glassy Si0.53Y0.27Sc0.2O1.22N0.36 by ML-r2SCAN meta-GGA (remark: a learned potential made the glass) => formation energy -2.85 eV/atom
RbMnI3 (space group P-1) by ML-r²SCAN+U+rVV10 => hole mass 2.96 m_e
BaSrZnN2 (space group I4mm) by ML-r2SCAN meta-GGA => predicted band gap 0.85 eV
amorphous As51Ga9S35Se5 by an ML model of a learned potential => density 3.78 g/cm³
orthorhombic PbZrO3(100) on a tetragonal CdSnP2(110) substrate by ML-r²SCAN+rVV10 (remark: this method failed a lab check) => work of separation 0.68 J/m²
glassy SiO2–ZnO–MgO–In2O3 (34.3 mol% SiO2, 32 mol% ZnO, 23.2 mol% MgO, 10.5 mol% In2O3) by ML-r2SCAN meta-GGA (remark: a learned potential made the glass) => static dielectric constant 9.8
vanadium monoboride (010) surface (space group Cmcm) by ML-r2SCAN meta-GGA => surface energy 3.75 J/m²
CsBiCdTe3 (space group Cmcm) by ML-r²SCAN+rVV10 => formation energy -0.67 eV per atom
glassy ZnO–Ga2O3–GeO2 (69 mol% ZnO, 19 mol% Ga2O3, 11.9 mol% GeO2) by ML-r²SCAN+rVV10 (remark: a learned potential made the glass) => formation energy -1.74 eV/atom
glassy Y2O3–Sc2O3–Ga2O3 (48 mol% Y2O3, 41 mol% Sc2O3, 11 mol% Ga2O3) by an ML model of a learned potential => density 4.48 g/cm³
SrHf2F10 (space group P21/m) by ML-PBE0 => predicted band gap 9.92 eV
Pd4Au3Ga2 (space group C2/m) by ML-r²SCAN+rVV10, from the Fermi surface => mean plasma frequency 6.05 eV
YRe2SiC (space group Cmcm) by ML-r2SCAN meta-GGA => resistivity at 300 K 48 μΩ cm
BBO (space group Pbcn) by ML-r²SCAN+rVV10 => predicted band gap 5.37 eV
LaScSb (space group P4/nmm), (001) surface by ML-r²SCAN+rVV10 => work function 2.45 eV
glassy S70Ge20Si10 by ML-r²SCAN+D3 (remark: a learned potential made the glass) => formation energy -0.35 eV/atom
NiPd6Al2 (space group Fmmm) by ML-r2SCAN meta-GGA => shear modulus 57 GPa
Si0.4375Ge0.5625/Si0.9375Ge0.0625 heterojunction, (110) orientation, at the in-plane lattice constant of Si0.75Ge0.25 by ML-HSE06 + spin-orbit coupling (remark: this method failed a lab check) => electron barrier from the first layer into the second -0.21 eV
SrMgSnAs2 (space group Cmc21) by ML-r²SCAN+rVV10 => shear modulus 24.1 GPa
La5Pr2B10Rh3O30 (space group P21/m) by ML-r2SCAN meta-GGA => formation energy -2.85 eV per atom
Gd2SB2O8 (space group Pbcn) by ML-r2SCAN meta-GGA => hole mass 8.0 m_e
VCo6Al5 (space group P-3m1) by ML-r2SCAN meta-GGA => formation energy -0.47 eV per atom
BaSr2(PO4)2 (space group P21/c) by ML-r2SCAN meta-GGA => electronic permittivity 2.80
CaEuMg2Si2 (space group C2/m) by ML-r2SCAN meta-GGA => predicted band gap 0.00 eV